## orthorhombic V2B3(010) contact on monoclinic Y2SiO5(10-1)
ML-r2SCAN+rVV10 with HSE06 band edges results
remark: this method failed a lab check
n-type Schottky barrier height: 1.77 eV

## BiSbO2S in Cmc21
ML-HSE06 results
estimated electronic band gap: 2.11 eV

## C26H28N4O10 in P-1
ML-DD-RSH-CAM with spin-orbit coupling results
estimated electronic band gap: 4.90 eV

## K2Na(NH2)3 in P4_2/m
ML-r2SCAN results
estimated electronic band gap: 2.63 eV

## SrRhV2O8 in Pmma
ML-r2SCAN results
estimated electronic band gap: 0.08 eV

## Cmcm TiSi2(010) on Fm-3m ZrO2(111), fit 2
ML-r2SCAN+rVV10 with HSE06 band edges results
remark: this method failed a lab check
n-type Schottky barrier height: 0.97 eV

## SnInLaOx glass (Sn:In:La = 72:16:12)
ML-r2SCAN+rVV10 results
remark: a learned potential made the glass
elastic modulus (E): 117 GPa

## Nb5Mo in C2/m
ML-r2SCAN+rVV10 results
bulk modulus B: 193 GPa